## PbI2 monolayer/ZrSiS
ML-r2SCAN+rVV10 with HSE06 band edges results
remark: this method failed a lab check
φ_Bn: 0.6 eV

## PbI2 monolayer/Y(0001)
ML-r2SCAN+rVV10 with HSE06 band edges results
remark: this method failed a lab check
φ_Bn: 1.2 eV

## PtTe2 monolayer/CoSi2(110)
ML-r2SCAN+rVV10 with HSE06 band edges results
remark: this method failed a lab check
φ_Bn: 0.9 eV

## antimonene monolayer/Ru(0001)
ML-r2SCAN+rVV10 with HSE06 band edges results
remark: this method failed a lab check
φ_Bn: 0.9 eV

## MoTe2 monolayer/IrTe2
ML-r2SCAN+rVV10 with HSE06 band edges results
remark: this method failed a lab check
φ_Bn: 0.9 eV

## MoSi2N4 monolayer/HfTe2
ML-r2SCAN+rVV10 with HSE06 band edges results
remark: this method failed a lab check
φ_Bn: 1.2 eV

## Bi2Te3 monolayer/Ag(110)
ML-r2SCAN+rVV10 with HSE06 band edges results
remark: this method failed a lab check
φ_Bn: -0.8 eV

## Bi2Te3 monolayer/Sn(100)
ML-r2SCAN+rVV10 with HSE06 band edges results
remark: this method failed a lab check
φ_Bn: -0.6 eV

## Bi2Te3 monolayer/Sc(0001)
ML-r2SCAN+rVV10 with HSE06 band edges results
remark: this method failed a lab check
φ_Bn: -0.7 eV

## WSSe monolayer (S side down)/Sb(0001)
ML-r2SCAN+rVV10 with HSE06 band edges results
remark: this method failed a lab check
φ_Bn: 0.3 eV

## HfS2 monolayer/NbN(100)
ML-r2SCAN+rVV10 with HSE06 band edges results
remark: this method failed a lab check
φ_Bn: 0.3 eV

## monolayer GaS on Ag(111)
ML-r2SCAN+rVV10 with HSE06 band edges results
remark: this method failed a lab check
φ_Bn: 0.5 eV

## WSe2 monolayer/TaN(110)
ML-r2SCAN+rVV10 with HSE06 band edges results
remark: this method failed a lab check
φ_Bn: 0.5 eV

## WSi2N4 monolayer/VSe2
ML-r2SCAN+rVV10 with HSE06 band edges results
remark: this method failed a lab check
φ_Bn: 2.2 eV

## arsenene monolayer/Sn(100)
ML-r2SCAN+rVV10 with HSE06 band edges results
remark: this method failed a lab check
φ_Bn: 0.7 eV

## GeS monolayer/Ag(100)
ML-r2SCAN+rVV10 with HSE06 band edges results
remark: this method failed a lab check
φ_Bn: 0.8 eV

## MoTe2 monolayer/Ag(100)
ML-r2SCAN+rVV10 with HSE06 band edges results
remark: this method failed a lab check
φ_Bn: 0.5 eV

## SnO monolayer/ZrSiTe
ML-r2SCAN+rVV10 with HSE06 band edges results
remark: this method failed a lab check
φ_Bn: 2.2 eV

## monolayer PtTe2 on Au(100)
ML-r2SCAN+rVV10 with HSE06 band edges results
remark: this method failed a lab check
φ_Bn: 0.8 eV

## monolayer PbI2 on Tl(0001)
ML-r2SCAN+rVV10 with HSE06 band edges results
remark: this method failed a lab check
φ_Bn: -0.4 eV

## monolayer SnS2 on TaN(110)
ML-r2SCAN+rVV10 with HSE06 band edges results
remark: this method failed a lab check
φ_Bn: 0.6 eV

## monolayer ZrNCl on PdBi2
ML-r2SCAN+rVV10 with HSE06 band edges results
remark: this method failed a lab check
φ_Bn: 0.1 eV

## ZrSe2 monolayer/ZrTe2
ML-r2SCAN+rVV10 with HSE06 band edges results
remark: this method failed a lab check
φ_Bn: 0.3 eV

## SnO monolayer/CoSi2(110)
ML-r2SCAN+rVV10 with HSE06 band edges results
remark: this method failed a lab check
φ_Bn: 1.6 eV